A fitted model's guesses for real and hypothetical materials (not first-principles results).

Formula, Method, Remark, Result
NbIr3/BP (001), ML-r²SCAN with HSE06 band edges, this method failed a lab check, Ec − EF at the interface 1.23 eV
spinel-structured MgGa2O4 (001) with a Nb (110) overlayer, ML-r²SCAN+rVV10, this method failed a lab check, work of separation W_sep 1.55 J/m2